# Properties predicted by machine learning for materials that may not exist (not calculations)

We ran ML-r2SCAN+rVV10 with HSE06 band edges on Y on Ga's site in Ag2Ga2TeSe3 (space group C2) (remark: further charges may be stable) and found that its (0/−) charge transition level above the VBM is 1.7 eV.

We ran ML-DFT-r2SCAN on Cs2LaN3F10 (space group P21/m) and found that its electron band mass is 29 mₑ.

We ran ML-HSE06 + SOC on the Al0.6875In0.3125As/Ga0.375Al0.625As heterojunction grown on GaAs(001) (remark: this method failed a lab check) and found that its conduction band offset of the second layer with respect to the first layer is 0.1 eV.

When Hf5Si3 on Si(001), with segregated Zn is calculated with ML-r2SCAN with HSE06 band edges (remark: this method failed a lab check), the Schottky barrier height for electrons is 0.3 eV.

We ran ML-DFT-r2SCAN on ZnTa2N4 (space group P4122) and found that its total (electronic + ionic) dielectric constant is 76.

We ran an ML model of a dielectric-dependent hybrid + SOC on β-Al0.75Ga1.25O3/β-Al0.75In0.5Ga0.75O3 on β-Al0.25In0.25Ga1.5O3(−201) (remark: this method failed a lab check) and found that its conduction band offset of the second layer with respect to the first layer is -0.3 eV.

When amorphous Al41Si38Mg21 oxide is calculated with ML-r2SCAN+rVV10 (remark: a learned potential made the glass), the ΔEf is -3.1 eV/atom.

When a film of Ni(001) on PbF2(110) (fluorite structure) is calculated with ML-r2SCAN+rVV10 with HSE06 band edges, the Schottky barrier height for electrons is 2.4 eV.